Approximate values from a learned model (not calculations)

SnIn8Cd2Se3S13 (space group R3m)
functional: ML-r2SCAN+rVV10
shear modulus G: 22.7 GPa

RbLaSeS (space group R3m)
functional: ML-r2SCAN meta-GGA
shear modulus G: 21.4 GPa

Al0.0625Ga0.9375P/Ge0.875Sn0.125 on InP(110)
functional: ML-HSE06 with spin–orbit coupling
remark: this method failed a lab check
electron barrier from Al0.0625Ga0.9375P into Ge0.875Sn0.125: -0.22 eV

Mn3TiP4O16 (space group Pm)
functional: ML-r2SCAN+U
hole effective mass: 2.74 m_e

glassy Te45Ag33Sb22
functional: ML-r2SCAN with HSE06's shift
remark: a learned potential made the glass; this method failed a lab check
estimated band gap energy by the Tauc method: 0.61 eV

Mn8Ir9Ga5Al4 (space group Cmmm)
functional: ML-r2SCAN meta-GGA
shear modulus G: 89 GPa

RbPu2V3O12 (space group C2/c), neutral point defect v_O, O-rich limit
functional: ML-DFT (PBEsol)
E_f: 3.40 eV

amorphous Ni56Si32Zr12 oxide
functional: ML-r2SCAN meta-GGA
remark: a learned potential made the glass
εs: 9.7

SnTi (space group Cmcm), (110) facet
functional: ML-r2SCAN meta-GGA
WF: 4.43 eV

WYBaCsO6 (space group F-43m), (110) facet
functional: ML-r2SCAN meta-GGA
γ_surf: 1.08 J/m²

Li4Cu4SnTe6 (space group R-3c)
functional: ML-r2SCAN meta-GGA
bulk modulus B0: 40.5 GPa

largely disordered SiPt gate on a-HfO2
functional: ML-r2SCAN meta-GGA
remark: a learned potential made the glass
unrelaxed work of separation: 2.22 J/m²

Dy6C3Cl5 (space group C2/m)
functional: ML-r2SCAN meta-GGA
enthalpy of formation: -1.71 eV per atom

Ag7Ga2 (space group P-3m1)
functional: ML-r2SCAN meta-GGA
estimated band-gap energy: 0.00 eV

Sn9HgSe18 (space group Cc)
functional: ML-HSE06 hybrid DFT
estimated band-gap energy: 0.81 eV

BiZnSbAs2O8 (space group P-1)
functional: ML-r2SCAN meta-GGA
direction-averaged coefficient of linear thermal expansion (CLTE) at room temperature: 10.0 ppm/K

β-AlIn0.25Ga0.75O3/β-Al1.5Ga0.5O3 on β-Al0.25Ga1.75O3(010)
functional: an ML model of a dielectric-dependent hybrid with spin–orbit coupling
remark: this method failed a lab check
electron barrier from β-AlIn0.25Ga0.75O3 into β-Al1.5Ga0.5O3: 0.89 eV

MnPbI4 (space group P2/m)
functional: ML-r2SCAN+rVV10
bulk modulus B0: 15.9 GPa

SeBeSi (space group Pnma)
functional: ML-r2SCAN meta-GGA
shear modulus G: 49 GPa

SrBaSiS4 (space group P2_1/m), (101) facet, from the bulk band edges
functional: ML-HSE06 hybrid DFT
ionization potential (IP): 5.40 eV

TaTiN3 (space group Amm2), (013) facet, from the bulk band edges
functional: ML-HSE06 hybrid DFT
ionization potential (IP): 6.12 eV

PtHfPb2O6 (space group I4mm), point defect V_Pt, at the allowed chemical potentials that minimize its formation energy
functional: ML-r2SCAN with HSE06 band edges
remark: further charges may be stable
defect formation energy at mid-gap: 0.95 eV

Ni2Nb6Ta7Y (space group Pm), (010) facet
functional: ML-r2SCAN meta-GGA
WF: 4.26 eV

Ti3W on amorphous ZrO2
functional: ML-r2SCAN meta-GGA
remark: a learned potential made the glass; this method failed a lab check
effective work function (EWF): 3.76 eV